Nb5S2 (space group I4/mmm) | ML-optB86b-vdW | estimated band gap 0.00 eV